Estimates for ideal, clean interfaces

{"formula": "Pm-3m YB6(110) on P63/mmc LaSeF(10-10)", "xc": "ML-r2SCAN+rVV10", "remark": "this method failed a lab check: work of separation", "work of separation [J/m²]": 0.7}
{"formula": "Zn(0001) on MgSiN2(100) (β-NaFeO2 type)", "xc": "ML-r2SCAN+rVV10", "remark": "this method failed its lab check", "work of separation [J/m²]": 1.4}
{"formula": "Ni(001) on ReB2(11−20) (rhenium diboride type)", "xc": "ML-r2SCAN+rVV10", "remark": "this method has passed no lab check, and failed one on pairs that react", "work of separation [J/m²]": 4.9}
{"formula": "Fm-3m Ni(100) on a Pmn2_1 AgCd2GaS4(100) substrate", "xc": "ML-r2SCAN+rVV10", "remark": "this method failed a lab check: work of separation", "work of separation [J/m²]": 2.7}